# Properties predicted by machine learning for known or invented materials

Calculations on CeRuB4 (I4/mmm) with ML-r2SCAN yield a bulk elastic modulus of 217 GPa. With ML-r2SCAN+rVV10, we obtain for melt-quenched amorphous 75.6SiO₂-16.3La₂O₃-8.1ZnO (mol%) (remark: a learned potential made the glass) a modulus of elasticity of 71 GPa. Calculations on Mo2SiB2 (I-4m2) with ML-r2SCAN yield a ħω_p of 3.88 eV. With ML-r2SCAN with HSE06 band edges, we obtain for an Au₃Cu/AlGaN₂(0001̄) Schottky contact (remark: this method failed a lab check) a Schottky barrier height for electrons of 3.17 eV. Calculations on the (110) face of orthorhombic SrCoSi₃ (No. 63) with an ML model of the study of adsorption in HSE06 (starting from r2SCAN's structures) yield a HSE06 adsorption energy of H of -0.56 eV. Calculations on monoclinic Fr₂WO₃ (No. 14) with ML-r2SCAN yield an ε_elec from r2SCAN of 3.58. With ML-HSE06, we obtain for amorphous Si22Sb3Te40Se35 (remark: a learned potential made the glass) a predicted energy gap excluding band tails of 1.92 eV. With ML-r2SCAN, we obtain for orthorhombic Zr₃Ga₂Ru₇ (No. 65) a predicted energy gap of 0.00 eV. With ML-r2SCAN, we obtain for orthorhombic AuPdP₂ (No. 63) a ħω_p of 4.51 eV. Calculations on In₀.₃₇₅Ga₀.₆₂₅As₀.₇₅P₀.₂₅/InP, (001) orientation, at the in-plane lattice constant of InP with ML-HSE06 + spin-orbit coupling (remark: this method failed a lab check) yield a conduction band offset of InP with respect to In₀.₃₇₅Ga₀.₆₂₅As₀.₇₅P₀.₂₅ of 0.17 eV. With ML-r2SCAN, we obtain for the (201̄) face of monoclinic Ba₃Ra₃Nd₄O₈ (No. 11) a vacuum work function of 2.42 eV. With ML-r2SCAN, we obtain for orthorhombic La₃Zn₁₄Ga₇Cu₁₅ (No. 62) a bulk elastic modulus of 107 GPa. With ML-r2SCAN+rVV10, we obtain for the (101̄0) face of trigonal tellurium trioxide (TeO₃) (No. 152) a γ_surf of 1.18 J m-2. With ML-r2SCAN, we obtain for the (Co_Si + Si_Co) defect complex in monoclinic Co₄Si₅ (No. 11) (charge: 0) an energy required to interchange two atoms on nearby lattice sites of 2.35 eV. With ML-r2SCAN, we obtain for the (041) face of orthorhombic GdZnH (No. 63) a vacuum work function of 3.46 eV. Calculations on cubic Ru₂BeSi (No. 225) with ML-r2SCAN yield a G of 131 GPa. Calculations on Hg₀.₀₆₂₅Zn₀.₃₇₅Cd₀.₅₆₂₅S₀.₁₈₇₅Se₀.₈₁₂₅/AlAs, (001) orientation, at the in-plane lattice constant of InP with ML-HSE06 + spin-orbit coupling (remark: this method failed a lab check) yield a valence band offset of Hg₀.₀₆₂₅Zn₀.₃₇₅Cd₀.₅₆₂₅S₀.₁₈₇₅Se₀.₈₁₂₅ with respect to AlAs of -0.55 eV. Calculations on the (111) face of orthorhombic Ti₂Ag₂Al (No. 65) with an ML model of the study of adsorption in HSE06 (starting from r2SCAN+rVV10's structures) yield a CO adsorption energy (HSE06) of -2.29 eV. With ML-r2SCAN+rVV10, we obtain for the NaTaO₃(120) (orthorhombic perovskite structure)–RuAl(110) interface (remark: this method failed a lab check) a work of separation W_sep of 1.06 J m-2. With ML-r2SCAN, we obtain for V4MoAl3 (Pmmm) a predicted energy gap of 0.00 eV. With ML-HSE06, we obtain for a substitutional nitrogen impurity at the oxygen site (N_O) in monoclinic PbTi₂O₆ (No. 12) (remark: further charges may be stable) a (+1/0) donor level above the valence band of 1.44 eV. Calculations on LiCa4Ga3N6 (Im-3m) with ML-r2SCAN (remark: without LO-TO splitting) yield a highest optical phonon frequency at Γ of 708 1/cm. Calculations on Hf(0001) on GeO2(100) (rutile structure) with ML-r2SCAN+rVV10 with HSE06 band edges yield a Schottky barrier height for electrons of 0.17 eV. Calculations on monoclinic Hf₄Sc₈Sn₂N₅ (No. 12) with ML-PBEsol yield a G of 81 GPa. With ML-r2SCAN, we obtain for monoclinic GaFe₃As₃O₁₃ (No. 12) (remark: without LO-TO splitting) a highest optical phonon frequency at Γ of 914 1/cm. With ML-r2SCAN, we obtain for the (001) surface of TiTeIr2 (Cmcm) a vacuum work function of 4.34 eV. With ML-r2SCAN+rVV10, we obtain for Hf(CO3)2 (P63/mmc) a bulk elastic modulus of 69 GPa. With ML-r2SCAN, we obtain for amorphous Al63Li31Si6 oxide (remark: a learned potential made the glass) a static dielectric constant of 7.7. Calculations on monoclinic Sr₄Bi₄Ga₃AlO₁₆ (No. 5) with ML-rev-vdW-DF2 yield a formation energy of -2.17 eV atom⁻¹. Calculations on the (111) face of tetragonal Ba₇NbIr₂Au₃ (No. 123) with ML-r2SCAN yield a γ_surf of 0.43 J m-2. Calculations on polonium diffusion via vacancies in rhombohedral NbGa₅Po₆S (No. 146) (path: the easiest) with ML-r2SCAN+rVV10 on a learned potential's paths yield a migration energy ΔEm of 1.17 eV. Calculations on melt-quenched amorphous 59.1SnO₂-37.3ZnO-3.6In₂O₃ (mol%) with ML-r2SCAN+rVV10 (remark: a learned potential made the glass) yield a mass density (ρ) of 6.38 g/cm3.